A fitted model's guesses (not first-principles results):

CoMoGe4O12 [P1]
functional: ML-r²SCAN+U
elastic modulus c12: 43 GPa

ThMo2O8 [C2/c]
functional: ML-r²SCAN
elastic modulus c12: 56 GPa

La2RhPd3Ni4 [P-4m2]
functional: ML-r²SCAN
elastic modulus c12: 106 GPa

V14Ni12Ag3Au2 [P63mc]
functional: ML-r²SCAN
elastic modulus c12: 124 GPa

CuCrHfO6 [P42nm]
functional: ML-r²SCAN+U
elastic modulus c12: 185 GPa

HoNiTa4 [I4/mmm]
functional: ML-r²SCAN
elastic modulus c12: 118 GPa

La3Y7Pd9Au14 [Pmmn]
functional: ML-r²SCAN
elastic modulus c12: 88 GPa

CaSrPtGa3 [Imm2]
functional: ML-r²SCAN
elastic modulus c12: 40 GPa